ML-DFT-HSE06 gives O3 Sr1 Ti1(10-14) (R-3c, #167) (from the bulk band edges) an ionization potential (IP) of 7.2 eV.
ML-r2SCAN+rVV10 predicts that Ga2 I3 In1(100) (P21/m, #11) has an E_surf of 0.2 J/m2.
ML-r2SCAN+rVV10 predicts that Sr2HgTe2 (P4/nmm) has a predicted band gap of 0.8 eV.
ML-r2SCAN with hybrid band edges gives a film of a-Al2Zn2O5 on SiGe3 (remark: a learned potential made the glass; this method failed a lab check) a conduction band discontinuity (Al2Zn2O5 relative to SiGe3) of 1.0 eV.
ML-DFT-r2SCAN predicts that the (10-11) surface of BaSiBi (P63/mmc) has an E_vac − E_F of 3.1 eV.
ML-DFT-r2SCAN predicts that Ba1 Li2 O8 W2 (C2/c, #15) (at 300 K) has a k_L (no isotope scattering) of 1.3 W/mK.
ML-r2SCAN+rVV10 predicts that amorphous Ge15Ca78Se7 (remark: a learned potential made the glass) has a Young's modulus of 25 GPa.
ML-DFT-r2SCAN gives Fe3 Ge5 Sm2(011) (Ibam, #72) an E_surf of 1.1 J/m2.
ML-DFT-r2SCAN predicts that Ba1 Si2(10-13) (P-3m1, #164) has an E_vac − E_F of 3.0 eV.
ML-DFT-HSE06 predicts that Al2 As1 Cu1 Se2 (I-4m2, #119) has a high-frequency dielectric constant of 6.8.
ML-DFT-r2SCAN predicts that the Zn–Mn antisite pair in Mn4 Nb5 Zn1 (P4/mmm, #123) (charge: 0) has an antisite pair formation energy (nearby sites) of 0.1 eV.
ML-r2SCAN+rVV10 with HSE06 band edges gives fluorine on the sulfur site in S1 Zn1 (F-43m, #216) (in the growth that favours it most) (remark: further charges may be stable) a midgap formation energy of 1.0 eV.
ML-DFT-r2SCAN predicts that non-crystalline AlSiON (30.8 at.% Al, 11.4 at.% Si, 35.2 at.% O and 22.5 at.% N) (remark: a learned potential made the glass) has an energy of formation of -2.3 eV/atom.
ML-r2SCAN+rVV10 with HSE06 band edges predicts that La (111) on top of α-cristobalite-type SiO2 (001) has a Φ_Bn of 2.5 eV.
ML-r2SCAN+rVV10 predicts that non-crystalline tungsten tin oxide (W0.55Sn0.45O2.55) (remark: a learned potential made the glass) has a formation energy E_f of -2.0 eV/atom.
an ML model of a dielectric-dependent hybrid+SOC gives the PbZrxTi1−xO3 (x = 0.25)/CaSnO3 interface on SrTiO3(001) (remark: this method failed a lab check) a valence band offset (PbZr0.25Ti0.75O3 relative to CaSnO3) of 1.9 eV.
ML-DFT-r2SCAN gives amorphous Si41In39Sn20 oxide (remark: a learned potential made the glass) a DC dielectric constant of 10.
ML-DFT-r2SCAN predicts that Br5 Na1 Sr2 (Cm, #8) has a clamped-ion permittivity ε_∞ computed with the r2SCAN functional of 2.9.
ML-DFT-r2SCAN predicts that Co8 Hf3 Nb1 (R3m, #160) has a rigidity modulus of 84 GPa.
ML-r2SCAN+rVV10 gives non-crystalline Si-Ca (43 at.% Ca, balance Si, ρ = 2.836 g/cm³) (remark: a learned potential made the glass) a Young's modulus of 83 GPa.
ML-DFT-r2SCAN predicts that Al33 Au3 Mg2 Sc3 Y6 (Cm, #8) has a ħω_p of 3.1 eV.
ML-DFT-PBEsol gives Al1 Ba1 Pd1 (Amm2, #38) a rigidity modulus of 18 GPa.
ML-DFT-r2SCAN predicts that B6 Ba3 O16 Si2 (P-1, #2) has a conduction-band effective mass of 0.6 mₑ.
ML-DFT-r2SCAN gives Be6 Pd5 Zn3 (P4/mmm, #123) a predicted band gap of 0.0 eV.